Compound	Symmetry	Case	Method	Surface energy σ [J m⁻²]
Sc21Al2Si5	Pbcn	(110) surface	ML-r2SCAN	1.44
Li2NiGe	F-43m	(110) surface	ML-r2SCAN	0.97
monoclinic K2CePu2S6	C2/m, No. 12	(10-1)-oriented surface	ML-r2SCAN	0.39
orthorhombic ZrNiGeTe2Pd3	Pmmm, No. 47	(010)-oriented surface	ML-r2SCAN	0.25
Rb3ScS3	P21/m	(100) surface	ML-r2SCAN	0.20
Sr3CaRh	C2221	(110) surface	ML-r2SCAN	0.44
rhombohedral GdScN2	R-3m, No. 166	(02-21)-oriented surface	ML-r2SCAN+rVV10	1.69
tetragonal Ta4Ti4Cr3Ru4Pt	P4/mmm, No. 123	(100)-oriented surface	ML-r2SCAN	2.69
tetragonal SrSO4	I4_1/a, No. 88	(211)-oriented surface	ML-r2SCAN+rVV10	0.68
rhombohedral Li2Pr2Ca15	R-3m, No. 166	(11-23)-oriented surface	ML-r2SCAN	0.55
YbAsS	Pnma	(101) surface	ML-r2SCAN+rVV10	0.84
SmFe2Ga8	Pbam	(011) surface	ML-r2SCAN	1.14
monoclinic Ba2BiF	P2_1/c, No. 14	(10-2)-oriented surface	ML-r2SCAN	0.44
tetragonal CuInGeSiC4	I-4, No. 82	(211)-oriented surface	ML-r2SCAN	1.53
monoclinic Ag2H2As2O7·6H2O	C2/c, No. 15	(110)-oriented surface	ML-r2SCAN+rVV10	0.34
LuNi6Si2	Cmcm	(021) surface	ML-r2SCAN	2.14